Properties predicted by machine learning for real and hypothetical materials (not simulated directly):

Task: estimate the ML-r²SCAN result for a (11-1)-oriented Ca2Sr2Si surface [C2/c, #15].
Answer: adsorption energy E_ads of Cl at the r2SCAN level -3.3 eV